Surrogate-model predictions for known or invented materials (not calculations)

When Al6AsN5 (C2, No. 5) is calculated with ML-DD-r²SCANH with spin-orbit coupling, the predicted E_gap is 3.65 eV. We ran ML-HSE on a N interstitial in orthorhombic SnMgN2 (remark: further charges may be stable) and found that its (0/−) charge transition level above the VBM is 2.38 eV. When antisite As on the Ti sublattice in Ti3CaBa2As6O24 (P-1, No. 2) (in the growth that favours it most) is calculated with ML-r²SCAN with HSE06 band edges (remark: further charges may be stable), the ΔHf (EF = E_VBM + Eg/2) is 0.31 eV. We ran ML-r²SCAN+rVV10 on LaGe3N5 (P212121) and found that its predicted E_gap is 3.06 eV. When crystalline Hf3WC4 deposited on a-HfO2, interfacial oxygen 7 nm⁻² is calculated with ML-r²SCAN (remark: a learned potential made the glass), the work per unit area to separate the interface without relaxation is 2.87 J m-2. We ran ML-r²SCAN+rVV10 with HSE06 band edges on Cmc21 WP2(111) on I4/mmm Bi2O2Te(103) (remark: this method failed a lab check) and found that its electron Schottky barrier is -0.37 eV. We ran ML-HSE on SrNaP (Pnma, No. 62) and found that its predicted E_gap is 2.10 eV. When Cr2Li3Sb3Se8S2 (R3, No. 146) is calculated with ML-r²SCAN and r²SCAN+rVV10, the static relative permittivity is 23.8. We ran ML-r²SCAN+rVV10 on SnCuLaSe3(001) surface (P2_1/m, No. 11) (from the bulk band edges) and found that its ionization energy is 4.91 eV. When SiNiBi5S11 (Cccm, No. 66) is calculated with ML-DD-RSH-CAM with spin-orbit coupling, the predicted E_gap is 0.79 eV. We ran ML-r²SCAN+rVV10 on Ge13Hf9Al6Ta5.4O66.6 glass (remark: a learned potential made the glass) and found that its modulus of elasticity is 94 GPa. When Ti2Zr3Sc (I4mm, No. 107) is calculated with ML-r²SCAN, the K0 is 83 GPa. We ran ML-r²SCAN+rVV10 with HSE06 band edges on a film of LaGa2(0001) on MgO(100) (remark: this method failed a lab check) and found that its electron Schottky barrier is 2.40 eV. When a Ba2ZnN2(001)/AlInAs2(001) [zincblende (100)] heterostructure is calculated with ML-r²SCAN+rVV10 with HSE06 band edges, the valence band offset ΔEv (positive if lower in AlInAs2) is 0.15 eV. We ran ML-r²SCAN+rVV10 with HSE06 band edges on the Zr-terminated CaZrO3(010) (orthorhombic perovskite structure)–Re(0001) interface and found that its electron Schottky barrier is 2.17 eV. We ran ML-HSE on Ru on Sn's site in ScAuSn (F-43m) (remark: further charges may be stable) and found that its (0/−) charge transition level above the VBM is 0.10 eV.